Estimates for ideal, clean interfaces

Q: What does estimated r2SCAN+rVV10 give for orthorhombic BaAg₂ (121) deposited on tetragonal ZnF₂ (101) (remark: this method failed a lab check: work of separation)?
A: The work of separation is 1.31 J m⁻².

Task: estimate the estimated r2SCAN+rVV10 result for hexagonal Ru (0001) deposited on rutile RuO₂ (100).
Answer: work of separation 2.87 J m⁻²

Q: What does estimated r2SCAN+rVV10 give for R-3m NaInS2(10-14) on Cc Cu2SnS3(010)?
A: The work of separation is 0.66 J m⁻².

Task: estimate the estimated r2SCAN+rVV10 result for Pm-3m YAg(110) on R-3m NaInSe2(11-20) (remark: this method failed a lab check: work of separation).
Answer: work of separation 1.86 J m⁻²

Q: What does estimated r2SCAN+rVV10 give for orthorhombic CoB (001) deposited on orthorhombic Ni₂Ge (001)?
A: The work of separation is 4.43 J m⁻².

Task: estimate the estimated r2SCAN+rVV10 result for tetragonal ZrS (001) deposited on cubic SrTe (100) (remark: this method failed a lab check: work of separation).
Answer: work of separation 0.36 J m⁻²

Task: estimate the estimated r2SCAN+rVV10 result for trigonal Ti₆O (0001) deposited on hexagonal TaS₂ (0001).
Answer: work of separation 3.41 J m⁻²

Q: What does estimated r2SCAN+rVV10 give for fcc Pb (110) deposited on hexagonal CrSi₂ (101̄0) (remark: this method failed a lab check: work of separation)?
A: The work of separation is 1.77 J m⁻².

Q: What does estimated r2SCAN+rVV10 give for TiSi₂ (010) [Fddd] deposited on monoclinic TiO (201̄)?
A: The work of separation is 2.3 J m⁻².

Task: estimate the estimated r2SCAN+rVV10 result for cubic ZrN (100) deposited on vacancy-ordered double perovskite Cs₂ZrCl₆ (100) (remark: this method failed a lab check: work of separation).
Answer: work of separation 0.3 J m⁻²

Q: What does estimated r2SCAN+rVV10 give for tetragonal Co₂B (101) deposited on trigonal BaMg₂Sb₂ (0001) (remark: this method failed a lab check: work of separation)?
A: The work of separation is 1.69 J m⁻².

Q: What does estimated r2SCAN+rVV10 give for hexagonal Al₅C₃N (0001) deposited on zinc-blende ZnTe (110)?
A: The work of separation is 0.29 J m⁻².

Q: What does estimated r2SCAN+rVV10 give for orthorhombic LaRh (010) deposited on rhombohedral Ba₂NF (0001) (remark: this method failed a lab check: work of separation)?
A: The work of separation is 0.8 J m⁻².

Q: What does estimated r2SCAN+rVV10 give for cubic CoSi (111) deposited on oP₁₀-CrB₄ (001)?
A: The work of separation is 4.03 J m⁻².

Task: estimate the estimated r2SCAN+rVV10 result for orthorhombic Cu₂CdGeS₄ (010) deposited on α-Li₃N (112̄0).
Answer: work of separation 1.57 J m⁻²

Task: estimate the estimated r2SCAN+rVV10 result for hexagonal TiB₂ (0001) deposited on CsCl-type YbIn (110).
Answer: work of separation 3.51 J m⁻²

Q: What does estimated r2SCAN+rVV10 give for orthorhombic BaAg₂ (112) deposited on cubic ScPtSb (110) (remark: this method failed a lab check: work of separation)?
A: The work of separation is 1.51 J m⁻².

Q: What does estimated r2SCAN+rVV10 give for α-Pt₂Si (100) deposited on cubic Ir (111)?
A: The work of separation is 4 J m⁻².

Task: estimate the estimated r2SCAN+rVV10 result for tetragonal Pd₄Se (100) deposited on PuBr3-type DyCl₃ (021) (remark: this method failed a lab check: work of separation).
Answer: work of separation 0.65 J m⁻²

Task: estimate the estimated r2SCAN+rVV10 result for hexagonal Mg (101̄0) deposited on C15 YPt₂ (111).
Answer: work of separation 3.01 J m⁻²

Task: estimate the estimated r2SCAN+rVV10 result for Fm-3m Pb(100) on I-42m Cu2CdGeTe4(001) (remark: this method failed a lab check: work of separation).
Answer: work of separation 0.59 J m⁻²

Q: What does estimated r2SCAN+rVV10 give for I-42d CdSnAs2(100) on I-4 Cu2ZnGeTe4(100)?
A: The work of separation is 1.56 J m⁻².

Task: estimate the estimated r2SCAN+rVV10 result for tetragonal Hf₅Te₄ (100) deposited on cubic Rb₂S (110) (remark: this method failed a lab check: work of separation).
Answer: work of separation 0.61 J m⁻²

Q: What does estimated r2SCAN+rVV10 give for tetragonal Fe₂B (101) deposited on orthorhombic AlGaN₂ (010) [wurtzite (10-10)] (remark: this method failed a lab check: work of separation)?
A: The work of separation is 2.35 J m⁻².